# Surrogate-model predictions for materials that may not exist (not simulated directly)

## YRh2SiP (I4mm)
ML-r2SCAN meta-GGA results
interband contribution to ε2 at 0.5 eV: 41.0

## hexagonal Ni3V2Zr3 (P-62m)
ML-r2SCAN meta-GGA results
interband contribution to ε2 at 0.5 eV: 84

## orthorhombic Hg3Sb (Pmmn)
ML-r2SCAN meta-GGA results
interband contribution to ε2 at 0.5 eV: 48

## monoclinic AsAuGe2 (Cm)
ML-r2SCAN meta-GGA results
interband contribution to ε2 at 0.5 eV: 9.5

## MnBi4PSe6 (Pm)
ML-r2SCAN meta-GGA results
interband contribution to ε2 at 0.5 eV: 12.7

## cubic OsRhScTi (F-43m)
ML-r2SCAN meta-GGA results
interband contribution to ε2 at 0.5 eV: 76

## YCu10Cr2 (Fmmm)
ML-r2SCAN meta-GGA results
interband contribution to ε2 at 0.5 eV: 104

## ZrMoAl (Amm2)
ML-r2SCAN meta-GGA results
interband contribution to ε2 at 0.5 eV: 93